{"formula": "palladium bismuth sulfide (Pd3Bi2S2)", "sg": "C2/m, no. 12", "case": "(001) slab", "xc": "ML-DFT-r2SCAN", "meta-GGA (r2SCAN) adsorption energy for *O [eV]": 1.37}
{"formula": "rubidium titanium molybdenum oxide (Rb2TiMo3O12)", "sg": "R-3m, no. 166", "case": "(10-11) slab", "xc": "an ML model of the study of adsorption in HSE06+D4 (starting from r2SCAN+rVV10's structures)", "E_ads of CO (HSE06+D4) [eV]": -0.54}
{"formula": "NaScTeS4", "sg": "Imma", "case": "(101) surface", "xc": "an ML model of the study of adsorption in HSE06+D4 (starting from r2SCAN's structures)", "E_ads of CO (HSE06+D4) [eV]": -0.60}
{"formula": "Bi2SeS2(11-20) surface", "sg": "R3m, no. 160", "xc": "ML-DFT-r2SCAN", "r2SCAN E_ad(H2O) [eV]": -0.59}
{"formula": "intermetallic La2Pd2Au(010) surface", "sg": "Cmmm, no. 65", "xc": "ML-DFT-r2SCAN", "meta-GGA (r2SCAN) adsorption energy for *H [eV]": -0.51}
{"formula": "molybdenum chromium cerium nitride (MoCr8CeN12)", "sg": "P-1, no. 2", "case": "(10-4) slab", "xc": "ML-RPBE", "E_ad of H using RPBE [eV]": -0.59}
{"formula": "CaFe2SnIr", "sg": "R-3m", "case": "(01-18) surface", "xc": "ML-DFT-r2SCAN", "meta-GGA (r2SCAN) adsorption energy for *H [eV]": -0.82}
{"formula": "Eu4Mg4ZnCuIr(001) surface", "sg": "C2/m, no. 12", "xc": "an ML model of the study of adsorption in HSE06+D4 (starting from r2SCAN's structures)", "E_ads of CO (HSE06+D4) [eV]": -1.61}
{"formula": "GaSb2Pd7Pt(001) surface", "sg": "P-4m2, no. 115", "xc": "ML-DFT-r2SCAN", "r2SCAN E_ad(OOH) [eV]": 3.84}
{"formula": "intermetallic MnAl(110) surface", "sg": "P4/mmm, no. 123", "xc": "ML-BEEF-vdW, on RPBE's structures", "BEEF-vdW nitrogen adsorption energy E_ads [eV]": -0.60}
{"formula": "intermetallic AlPd3Ga2(110) surface", "sg": "P4/mmm, no. 123", "xc": "an ML model of the study of adsorption in HSE06+D4 (starting from r2SCAN's structures)", "C adsorption energy (HSE06+D4) [eV]": 3.74}
{"formula": "intermetallic Ti3Ga2W3(11-20) surface", "sg": "P-3m1, no. 164", "xc": "ML-RPBE", "E_ad of H using RPBE [eV]": -1.01}
{"formula": "intermetallic DyRh2Ga(001) surface", "sg": "Pmma, no. 51", "xc": "ML-RPBE", "E_ad of H using RPBE [eV]": -0.30}
{"formula": "NiSi2", "sg": "I4/mmm", "case": "(110) surface", "xc": "ML-DFT-r2SCAN", "meta-GGA (r2SCAN) adsorption energy for *N [eV]": -0.29}
{"formula": "intermetallic MnFe3Cu4(104) surface", "sg": "P4/mmm, no. 123", "xc": "ML-RPBE", "E_ad of N using RPBE [eV]": -0.36}
{"formula": "intermetallic FeNi2(0001) surface", "sg": "P-3m1, no. 164", "xc": "ML-RPBE", "E_ad of O using RPBE [eV]": 0.61}